A fitted model's guesses for possibly hypothetical materials.

With ML-r2SCAN+rVV10, we obtain for Si16H14N4O5 [P-1] a mean electron mass of 2.70 electron masses.

Calculations on C12H6O2S2 [P21/c] with ML-r2SCAN+rVV10 yield a mean electron mass of 3.8 electron masses.

With ML-r2SCAN+rVV10, we obtain for P10H16BrN3 [Cc] a mean electron mass of 3.6 electron masses.

Calculations on Na2Zn(SO4)2·2H2O [P-1] with ML-r²SCAN yield a mean electron mass of 0.52 electron masses.

Calculations on RhRePr2O6 [C2/m] with ML-r2SCAN+U yield a mean electron mass of 2.29 electron masses.

Calculations on C19H17PO3 [P-1] with ML-r2SCAN+rVV10 yield a mean electron mass of 7.7 electron masses.

Calculations on CaGe2F6 [P-1] with ML-r2SCAN+rVV10 yield a mean electron mass of 1.27 electron masses.

Calculations on BaCaZrV2GeO11 [P213] with ML-r²SCAN yield a mean electron mass of 7.5 electron masses.

Calculations on Er2CaTe4 [P2/m] with ML-r2SCAN+rVV10 yield a mean electron mass of 0.36 electron masses.

With ML-r²SCAN, we obtain for Hg3Nb4As2O18 [P-31m] a mean electron mass of 0.57 electron masses.

With ML-r²SCAN, we obtain for CsDySe2O8 [R-3] a mean electron mass of 0.64 electron masses.

Calculations on In31CuO32 [I4mm] with ML-r²SCAN yield a mean electron mass of 0.32 electron masses.

Calculations on Ag3PO4 [Pnma] with ML-r²SCAN yield a mean electron mass of 0.50 electron masses.

Calculations on potassium hexaiodotechnetate(IV) (K2TcI6) [P4/mnc] with ML-r2SCAN+rVV10 yield a mean electron mass of 2.07 electron masses.

Calculations on Y2Ca2O5 [Fmmm] with ML-r2SCAN+U yield a mean electron mass of 0.63 electron masses.

With ML-r²SCAN, we obtain for BiY3O3 [C2/m] a mean electron mass of 2.20 electron masses.

Calculations on BiMn4PS4 [Ibam] with ML-r2SCAN+rVV10 yield a mean electron mass of 1.21 electron masses.

With ML-r2SCAN+rVV10, we obtain for C13H15ClWO3 [P1] a mean electron mass of 10.7 electron masses.

Calculations on CrAsP2O8 [C2/m] with ML-r²SCAN yield a mean electron mass of 3.1 electron masses.

Calculations on Ag2F5 [P-1] with ML-r²SCAN yield a mean electron mass of 1.79 electron masses.

Calculations on C12H13CdCl2N5 [Cm] with ML-r2SCAN+rVV10 yield a mean electron mass of 5.7 electron masses.

Calculations on SnSO4F2 [P21/c] with ML-r2SCAN+rVV10 yield a mean electron mass of 0.65 electron masses.

Calculations on Mn2CoC6N6 [P-31m] with ML-r²SCAN yield a mean electron mass of 3.6 electron masses.

Calculations on potassium copper trichloride (KCuCl3) [Ibam] with ML-r2SCAN+U+rVV10 yield a mean electron mass of 7.3 electron masses.